Neural-network predictions (not calculations).

When K3Mn2I2Cl5 [I4/mmm] is calculated with ML-r2SCAN+U+rVV10, the electron effective mass m* is 2.3 m₀.
When amorphous Si0.47Al0.21Mg0.17Ti0.15O1.23N0.33 is calculated with ML-r2SCAN (remark: a learned potential made the glass), the E_form is -2.6 eV per atom.
When Hf2Th8Se5N10 [P-3m1] is calculated with ML-r2SCAN (remark: without LO-TO splitting), the highest Γ-point phonon frequency is 639 cm⁻¹.
We ran ML-r2SCAN+rVV10 with HSE06 band edges on Pm-3m MgAg(110) on P63/mmc AgAlO2(10-10) (remark: this method failed a lab check) and found that its n-type barrier height is 0.7 eV.
When NaSrY3S6 [R-3m] is calculated with ML-DD-r2SCANH, the predicted band gap is 3.7 eV.
When Sr8Hf3Nb4O24 [R3m] is calculated with ML-r2SCAN, the B_0 is 151 GPa.
When a-Al2O3 with a crystalline Au3Ti metal gate is calculated with ML-r2SCAN (remark: a learned potential made the glass; this method failed a lab check), the gate electrode EWF is 4.5 eV.
We ran ML-HSE06 on a learned potential's paths on O vacancy (V_O) diffusion in Ba2ZrTiO6 [Fm-3m] (ion charge: -2, path: the easiest) and found that its migration energy is 0.7 eV.
We ran ML-r2SCAN on the (0001) surface of La8SnGe7Se4 [R-3m] and found that its surface energy σ is 0.6 J m⁻².
We ran ML-r2SCAN on N and Ti on each other's sites in TiTa3N6 [P-6m2] (charge: 0) and found that its E_f (close antisite pair) is 8.0 eV.
We ran ML-r2SCAN on amorphous Mg62P17Si12Al9 (remark: a learned potential made the glass) and found that its E_form is -0.3 eV per atom.
We ran ML-r2SCAN on Ag3Mg6Al [P2_1/m] and found that its ħω_p is 5.3 eV.
When the (110) surface of GaBi [Pbcm] is calculated with ML-RPBE, the RPBE adsorption energy of C is 4.1 eV.
When Pr7ErP8O28 [P2_1] is calculated with ML-r2SCAN+U (remark: 4f levels left out), the predicted band gap is 3.7 eV.
When the (001) surface of Mg3PdSn [Pmma] is calculated with ML-r2SCAN, the r2SCAN-calculated hydrogen adsorption energy ΔE_H is -0.2 eV.
When a Fm-3m Au(111)/P-3m1 La2O2S(0001) Schottky contact is calculated with ML-r2SCAN+rVV10 with HSE06 band edges (remark: this method failed a lab check), the n-type barrier height is 2.4 eV.